Estimated by a model fitted to DFT

Pm-3m NiAl(110) on R-3m KPrTe2(0001)
functional: surrogate r2SCAN+rVV10
remark: this method failed a lab check: work of separation
work of interfacial separation: 0.4 J m-2

V(110) in contact with CrB-structured VB(101)
functional: surrogate r2SCAN+rVV10
remark: this method has passed no lab check, and failed one on pairs that react
work of separation (WoS): 5.3 J m-2

hexagonal Pm(0001)/hexagonal Pd2Si(0001) interface
functional: surrogate r2SCAN+rVV10
work of interfacial separation: 3.5 J m-2

P4/mbm Hf3Ge2(100) on Pm-3m TmIn3(100)
functional: surrogate r2SCAN+rVV10
work of interfacial separation: 2.5 J m-2

orthorhombic ZrGe(010)/trigonal TiSe2(0001) interface
functional: surrogate r2SCAN+rVV10
work of interfacial separation: 1.2 J m-2

orthorhombic Co2Si(101)/hexagonal ScB2(11-20) interface
functional: surrogate r2SCAN+rVV10
work of interfacial separation: 4.7 J m-2

Ni(001) in contact with rock salt-structured KCl(110)
functional: surrogate r2SCAN+rVV10
remark: this method failed a lab check: a work of adhesion's change between two substrates
work of separation (WoS): 0.6 J m-2

cubic GaSb(110)/orthorhombic LaYO3(100) interface
functional: surrogate r2SCAN+rVV10
work of interfacial separation: 1.2 J m-2